Estimated by a model fitted to DFT

Task: estimate the estimated r2SCAN+rVV10 result for a film of Nb₂C(100) on YCu₅(10-10).
Answer: work of separation 3.46 J m-2

Q: What does estimated r2SCAN+rVV10 give for a film of Cs(111) on TaNi₃(001)?
A: The work of separation is 1.01 J m-2.